tetragonal In$_2$Pd [I4/mcm] by ML-r²SCAN -> lowest-energy plasmon 11.8 eV
Ca3In11 [P-1] by ML-r²SCAN -> lowest-energy plasmon 11.2 eV
trigonal Ni$_2$S$_2$Se [P$\bar{3}$m1] by ML-r2SCAN+rVV10 -> lowest-energy plasmon 20.3 eV
tetragonal Co$_9$Bi$_2$Sc [P4/mmm] by ML-r²SCAN -> lowest-energy plasmon 15.4 eV
hexagonal GaAgIr [P$\bar{6}$m2] by ML-r²SCAN -> lowest-energy plasmon 15.3 eV
orthorhombic Sn$_9$Cu$_2$Tl$_{15}$Al$_2$La$_{10}$ [Cmmm] by ML-r²SCAN -> lowest-energy plasmon 11.8 eV
tetragonal ordered CsEuAs$_{0.5}$P$_{0.5}$ [P4mm] by ML-r2SCAN+rVV10 -> lowest-energy plasmon 9.0 eV
tetragonal AuNi$_2$V [P4/mmm] by ML-r²SCAN -> lowest-energy plasmon 12.6 eV
orthorhombic Ru$_3$Y$_2$ [Cmce] by ML-r²SCAN -> lowest-energy plasmon 10.5 eV
cubic Rh$_3$MnZr$_7$Mg [Im$\bar{3}$m] by ML-r²SCAN -> lowest-energy plasmon 13.9 eV
orthorhombic AlNi$_2$Ge$_3$ [C222$_1$] by ML-r²SCAN -> lowest-energy plasmon 18.5 eV
tetragonal In$_7$CuSr$_2$ [P$\bar{4}$m2] by ML-r²SCAN -> lowest-energy plasmon 11.1 eV
BaCa4In3Ga6Sb8 [P4mm] by ML-r²SCAN -> lowest-energy plasmon 12.5 eV
tetragonal ZrMnN$_2$ [I4$_1$/amd] by ML-r²SCAN -> lowest-energy plasmon 9.5 eV
RbBiSb [P3m1] by ML-r2SCAN+rVV10 -> lowest-energy plasmon 4.2 eV
hexagonal Sc$_2$Nb$_3$C [P$\bar{6}$] by ML-r²SCAN -> lowest-energy plasmon 16.1 eV
monoclinic IrCo$_6$SrBa [C2/m] by ML-r²SCAN -> lowest-energy plasmon 9.9 eV
monoclinic Pt$_2$Ba$_2$Ge$_3$ [C2/m] by ML-r²SCAN -> lowest-energy plasmon 11.8 eV
Hf2ScZn [P2/m] by ML-r²SCAN -> lowest-energy plasmon 15.3 eV
tetragonal Ag$_6$ScSi$_2$ [P4/mmm] by ML-r²SCAN -> lowest-energy plasmon 11.1 eV
Ho5Mg2NiPd2 [P4/mbm] by ML-r²SCAN -> lowest-energy plasmon 12.0 eV
orthorhombic Au$_2$AgMg$_5$ [Pbam] by ML-r²SCAN -> lowest-energy plasmon 9.1 eV
orthorhombic Ga$_3$V$_3$Ta$_2$La$_2$Sb$_5$ [Cmm2] by ML-r²SCAN -> lowest-energy plasmon 15.9 eV
orthorhombic Hf$_5$NiZr [Cmcm] by ML-r2SCAN+rVV10 -> lowest-energy plasmon 17.0 eV
tetragonal Pt$_2$Ba$_2$Y$_7$ [I4$_1$/acd] by ML-r²SCAN -> lowest-energy plasmon 10.3 eV
tetragonal Ag$_3$Y$_2$Co [P4/mmm] by ML-r²SCAN -> lowest-energy plasmon 11.1 eV
cubic MgRh$_2$Sc$_6$ [F$\bar{4}$3m] by ML-r²SCAN -> lowest-energy plasmon 12.4 eV
Mn4Zn3SiNi3As [Pmmm] by ML-r²SCAN -> lowest-energy plasmon 16.9 eV
orthorhombic Rh$_4$Os$_3$ [Immm] by ML-r²SCAN -> lowest-energy plasmon 10.4 eV
orthorhombic Sn$_2$Ba$_5$As$_6$ [Pbam] by ML-r2SCAN+rVV10 -> lowest-energy plasmon 10.8 eV
orthorhombic Zn$_3$NiLa$_2$ [Fmmm] by ML-r²SCAN -> lowest-energy plasmon 12.2 eV
orthorhombic PdNiTe$_2$ [Immm] by ML-r2SCAN+rVV10 -> lowest-energy plasmon 17.4 eV